At the ML-r²SCAN+rVV10 with HSE06 band edges level, bismuth(0001) on top of magnesium fluoride (100) (rutile structure) shows an n-SBH of 2.29 eV.